Estimates from a network trained on simulations for known or invented materials (not simulated directly):

| compound | space group | system | method | result |
|---|---|---|---|---|
| orthorhombic Cd₂ZnSe₃ | Cmc2₁, no. 36 | temperature: 300 | ML-r2SCAN+rVV10 | mean lattice thermal conductivity with one isotope of each element at 300 K by the Boltzmann equation in r2SCAN 4.4 W/(m K) |
| Ba2MgO3 | C2/c | (010) surface | an ML model of the study of adsorption in HSE06 (starting from r2SCAN's structures) | adsorption energy of F by HSE06 0.16 eV |
| sulvanite-type copper tantalum telluride | - | - | ML-r2SCAN+rVV10 | static dielectric constant 9.0 |
| monoclinic Y₅Si₂ | P2₁/m, no. 11 | - | ML-r²SCAN | phonon-limited resistivity at 300 K 197 μΩ cm |